Neural-network predictions

ML-HSE06 + SOC run on InAs/InxGa1−xAs (x = 0.125), pseudomorphic on GaAs(001) finished: estimated band gap of InAs = 0.35 eV
ML-HSE06 + SOC run on AlAs/Al0.625Ga0.375As0.4375Sb0.5625, pseudomorphic on AlAs(001) finished: estimated band gap of AlAs = 2.0 eV
ML-HSE06 + SOC run on Al0.1875Ga0.8125As0.8125P0.1875/InxGa1−xAs (x = 0.0625), pseudomorphic on AlAs(001) finished: estimated band gap of Al0.1875Ga0.8125As0.8125P0.1875 = 1.6 eV
ML-HSE06 + SOC run on In0.6875Al0.3125As0.0625Sb0.9375/In0.0625Al0.9375As0.5625Sb0.4375, pseudomorphic on InAs(001) finished: estimated band gap of In0.6875Al0.3125As0.0625Sb0.9375 = 0.6 eV
ML-HSE06 + SOC run on InAs/AlxGa1−xSb (x = 0.5625), pseudomorphic on In0.9375Al0.0625As(001) finished: estimated band gap of InAs = 0.30 eV
ML-HSE06 + SOC run on Al0.1875Ga0.8125As0.375Sb0.625/AlSb, pseudomorphic on InAs(001) finished: estimated band gap of Al0.1875Ga0.8125As0.375Sb0.625 = 0.6 eV
ML-HSE06 + SOC run on ZnxCd1−xSe (x = 0.5)/In0.625Al0.3125Ga0.0625As, pseudomorphic on InP(001) finished: estimated band gap of Zn0.5Cd0.5Se = 1.7 eV
ML-HSE06 + SOC run on Zn0.3125Cd0.125Mg0.5625S0.4375Se0.5625/In0.25Al0.75As0.8125Sb0.1875, pseudomorphic on InP(110) finished: estimated band gap of Zn0.3125Cd0.125Mg0.5625S0.4375Se0.5625 = 2.7 eV
ML-HSE06 + SOC run on InxAl1−xAs (x = 0.0625)/AlAs, pseudomorphic on GaAs(001) finished: estimated band gap of In0.0625Al0.9375As = 1.9 eV
ML-HSE06 + SOC run on MgS1−xTex (x = 0.625)/Hg0.0625Cd0.9375S0.25Se0.75, pseudomorphic on GaP0.3125Sb0.6875(001) finished: estimated band gap of MgS0.375Te0.625 = 2.5 eV
ML-HSE06 + SOC run on MgSe/MgSe1−xTex (x = 0.0625), pseudomorphic on InP(001) finished: estimated band gap of MgSe = 3.6 eV
ML-HSE06 + SOC run on InAs/InxAl1−xSb (x = 0.0625), pseudomorphic on GaAs0.125Sb0.875(110) finished: estimated band gap of InAs = 0.30 eV
ML-HSE06 + SOC run on GaAs1−xPx (x = 0.25)/InxAl1−xP (x = 0.5625), pseudomorphic on Al0.75Ga0.25As(001) finished: estimated band gap of GaAs0.75P0.25 = 1.5 eV
ML-HSE06 + SOC run on In0.625Al0.125Ga0.25As0.125P0.875/In0.5625Ga0.4375As0.125P0.5625Sb0.3125, pseudomorphic on In0.75Al0.25As(001) finished: estimated band gap of In0.625Al0.125Ga0.25As0.125P0.875 = 1.2 eV
ML-HSE06 + SOC run on ZnSe/In0.125Al0.875As0.0625Sb0.9375 on ZnSe(001) finished: estimated band gap of ZnSe = 2.3 eV
ML-HSE06 + SOC run on In0.375Ga0.625As/In0.875Al0.125As0.5625Sb0.4375 on In0.625Ga0.375As0.5625Sb0.4375(001) finished: estimated band gap of In0.375Ga0.625As = 0.22 eV